Surrogate-model predictions

Cu(111) bonded to B-terminated aluminium diboride-type YB$_{2}$(0001) by ML-estimated r²SCAN+rVV10 (remark: this method has passed no lab check, and failed one on pairs that react) → work of separation 4.51 J/m²
hexagonal SrAg$_{5}$(10$\bar{1}$0) on top of hexagonal Sm(0001) by ML-estimated r²SCAN+rVV10 → work of separation 2.05 J/m²